| Formula | Space group | Method | Plasma frequency [eV] |
|---|---|---|---|
| cubic intermetallic SrPdAgAu | F-43m | ML-r²SCAN | 5.3 |